the (212) Hf3WN6 surface (space group No. 2) (from the bulk band edges) was studied in ML-DFT-HSE06, where its ionisation energy equals 6.14 eV. Within ML-HSE06+SOC, Al0.125Ga0.875As/ZnS0.25Se0.75 on ZnSe(110) (remark: this method failed a lab check) is found to have a conduction band offset (second layer relative to the first layer) of -0.08 eV. Within ML-r²SCAN+rVV10 with HSE06 band edges, the MgF2(100)/OsSi(110) heterojunction is found to have a valence band offset (film relative to the substrate) of -6.39 eV. Within ML-DFT-r2SCAN, the (111) surface of Mg4TiN4 (space group P-1) is found to have a surface energy γ of 1.59 J m⁻². Within ML-DFT-r2SCAN, the (110) Rh2NbAl surface (space group No. 123) is found to have a surface energy γ of 2.46 J m⁻². the (110) HfPbO4 surface (space group No. 88) (from the bulk band edges) was studied in ML-DFT-HSE06, where its ionisation energy equals 7.90 eV. Within an ML model of the study of adsorption in HSE06+D4 (starting from r²SCAN+rVV10's structures), the (11-216) TiSn3Se8 surface (space group No. 187) is found to have an energy of adsorption of hydrogen from D4-corrected HSE06 of -0.38 eV. BaRa2Lu3I3O18 (space group No. 1) was studied in ML-DFT-r2SCAN, where its conduction-band effective mass equals 0.62 m₀.